- HfRhNiAu in Pmmm, no. 47, neutral Au monovacancy (VAu), Au-rich limit: ML-DFT (r2SCAN) ΔM_net 0.00 μB
- Nb3S in I-42m, neutral S vacancy, S-rich: ML-DFT (r2SCAN) ΔM_net -0.01 μB
- CdGaPS in R3m, no. 160, neutral Cd monovacancy (VCd), Cd-rich limit: ML-DFT (r2SCAN) ΔM_net 0.00 μB
- Pd₃Ge₇ in Im3̄m, no. 229, neutral Ge monovacancy (VGe), Ge-rich limit: ML-DFT (r2SCAN) ΔM_net 0.00 μB
- Ca₃Ag₂Ni₉ in Immm, no. 71, neutral Ag monovacancy (VAg), Ag-rich limit: ML-DFT (r2SCAN) ΔM_net 0.23 μB
- Ca₃InCrO₆ in R3̄c, no. 167, neutral Cr monovacancy (VCr), Cr-rich limit: ML-r2SCAN+U ΔM_net 1.32 μB
- CuMg₂MoSe₄ in I4̄, no. 82, neutral Se monovacancy (VSe), Se-rich limit: ML-DFT (r2SCAN) ΔM_net 0.12 μB
- La4CoAs2S10 in Pbcm, neutral Co vacancy, Co-rich: ML-DFT (r2SCAN) ΔM_net 2.19 μB
- Cu₃SSe₄ in Ima2, no. 46, neutral S monovacancy (VS), S-rich limit: ML-DFT (r2SCAN) ΔM_net -0.01 μB
- YbZrMn2AlO9 in I-42m, neutral Mn vacancy, Mn-rich: ML-r2SCAN+U ΔM_net 0.96 μB
- Co2SbGa in Cc, neutral Co vacancy, Co-rich: ML-DFT (r2SCAN) ΔM_net 0.79 μB
- AuPd₅P in P4/mmm, no. 123, neutral P monovacancy (VP), P-rich limit: ML-DFT (r2SCAN) ΔM_net 0.00 μB